* C7H6N2O5 in Cc: ML-r2SCAN m$_{e}$* 7 m0
* MgZnHfO$_{4}$ in Imma: ML-HSE06 with spin-orbit coupling where it matters, over all directions m$_{e}$* 0.4 m0
* SSe in P1: ML-r2SCAN+rVV10 m$_{e}$* 0.8 m0
* KNa$_{4}$FeO$_{4}$ in Pbca: ML-r2SCAN+U m$_{e}$* 0.5 m0
* Cu3Ta7O19 in P21: ML-r2SCAN+U+rVV10 m$_{e}$* 1.4 m0
* Zn$_{5}$In$_{4}$B$_{6}$O$_{20}$ in Fd$\bar{3}$m: ML-r2SCAN m$_{e}$* 0.4 m0
* C$_{16}$H$_{18}$N$_{2}$Zn in P$\bar{3}$: ML-r2SCAN+rVV10 m$_{e}$* 5 m0
* ordered LaGa$_{0.5}$Al$_{0.5}$S$_{3}$ in P2$_{1}$/c: ML-r2SCAN m$_{e}$* 0.7 m0